ThCd<sub>2</sub> intermetallic has an ML-estimated volume per atom V₀ of 26.4 Å³ per atom.